formula, space group, case, method, remark, result
CrLaO₃, Imma, -, ML-hybrid DFT (HSE06), -, predicted band gap 4.3 eV
B₄DyNi, Pbam, (111)-oriented surface, ML-DFT (r2SCAN), -, surface energy γ 2.1 J/m²
Ga₇₃Al₁₉Ge₈ glass, -, -, ML-DFT (r2SCAN), a learned potential made the glass, static dielectric constant 19
"AlGaAs (Al content 12.5%)/GaPSb (Sb content 50%) heterostructure, (001) orientation, at the in-plane lattice constant of GaAs", -, -, ML-HSE06 with spin–orbit coupling, this method failed a lab check, conduction band offset ΔE_c (positive if lower in Al₀.₁₂₅Ga₀.₈₇₅As) 0.3 eV
rutile-structured RuO₂(100)/NiAl(110) interface, -, -, ML-r²SCAN+rVV10, this method failed a lab check, work of separation 2.9 J/m²
C₈F₁₀Li₂MgO, P6₃/m, -, ML-r²SCAN+rVV10, -, shear modulus G 9 GPa
amorphous Nb₂O₅/Ta₂O₅-doped TiO₂ (8.9 mol% Nb₂O₅ and 2.8 mol% Ta₂O₅), -, -, ML-r²SCAN+rVV10, a learned potential made the glass, energy of formation ΔE_f -3.2 eV per atom
ordered GeTe₀.₂Se₀.₈, Pm, -, ML-r²SCAN+rVV10, -, "directionally averaged lattice thermal conductivity κ_l at 300 K for a monoisotopic composition (Peierls–Boltzmann equation, r2SCAN) 2.3 W m⁻¹ K⁻¹"